Surrogate-model predictions for known or invented materials:

Compound & Space group & Case & Method & Phonon thermal conductivity for a grain size of 100 nm [W/(m·K)] \\
\hline
FrFeGe2O6 & P-1 & at 300 K & ML-r2SCAN+U & 1.80 \\
tetragonal MnBeS₂ & I4̄2d, tetragonal & calculated at 300 K & ML-DFT (r2SCAN) & 8.3 \\
olivine-type Mg₂SiSe₄ & - & calculated at 300 K & ML-DFT (r2SCAN) & 1.98 \\
tetragonal SrB₂S₄ & I4/mmm, tetragonal & calculated at 300 K & ML-DFT (r2SCAN) & 4.00 \\
trigonal In₂O₂(CN₂) & P3̄m1, trigonal & calculated at 300 K & ML-DFT (r2SCAN) & 6.2 \\
triclinic LiFe(SeO₄)F & P1̄, triclinic & calculated at 300 K & ML-r2SCAN+U & 1.97 \\
cubic CsRbTiCl₆ & Fm3̄m, cubic & calculated at 300 K & ML-r2SCAN+rVV10 & 0.50 \\
monoclinic La₃GdNO₈ & C2, monoclinic & calculated at 300 K & ML-DFT (r2SCAN) & 1.90 \\
orthorhombic Sc₂TiO₅ & Pnma, orthorhombic & calculated at 300 K & ML-DFT (r2SCAN) & 3.45 \\
monoclinic gadolinium tantalate & C2/c, monoclinic & calculated at 300 K & ML-DFT (r2SCAN) & 4.00 \\
MgBe2O3 & Cc & at 300 K & ML-DFT (r2SCAN) & 17.9 \\
monoclinic FeGeS₃ & P2₁/m, monoclinic & calculated at 300 K & ML-r2SCAN+rVV10 & 3.86 \\